- GaSb(100)–Cr3Si interface: ML-r2SCAN with HSE06 band edges (remark: this method failed a lab check) n-type Schottky barrier height 0.43 eV
- AuCuGa2O4 in P-6m2, O vacancy, in the growth that favours it most: ML-r2SCAN with HSE06 band edges (remark: further charges may be stable) formation energy for E_F in the middle of the band gap 2.91 eV
- Zn3WO6 in C2/m: ML-DFT-r2SCAN (remark: without LO-TO splitting) highest Γ-point phonon frequency 847 1/cm
- cubic RuAl(100)/orthorhombic CaTiO3(001): ML-r2SCAN+rVV10 (remark: this method failed a lab check) work of separation W_sep 2.13 J m-2
- interface between crystalline Re3TaN4 and a-Al2O3, interfacial oxygen 4.5 nm⁻²: ML-DFT-r2SCAN (remark: a learned potential made the glass; this method failed a lab check) effective gate work function φ_m,eff 5.14 eV
- GaAl2N3 in Cc, #9, Mg atom occupying an Al lattice site (Mg_Al), in the growth that favours it most: ML-r2SCAN with HSE06 band edges (remark: further charges may be stable) formation energy for E_F in the middle of the band gap 0.95 eV
- CaIr3Ga2 in P63/mmc: ML-DFT-r2SCAN elastic shear modulus 66 GPa
- Na5Pr4Si4O16F in I-4, #82: ML-r2SCAN, quasi-harmonic to first order α_V/3 at 300 K (r2SCAN) 12.2 ppm/°C
- amorphous Si0.72Ti0.14La0.09Zr0.05O1.96: ML-DFT-r2SCAN (remark: a learned potential made the glass) static relative permittivity 6.87
- NiSnF6 in P2/c: ML-PBE0 ε_inf 2.21
- TiAlCr6AgS12 in F-43m, #216, at 300 K: ML-DFT-r2SCAN lattice thermal conductivity without isotope scattering 6.9 W m⁻¹ K⁻¹
- CaZr2O5 in Pbam, #55, O self-interstitial (O_i): ML-DFT-HSE06 (remark: further charges may be stable) (0/+1) donor level above the valence band 0.92 eV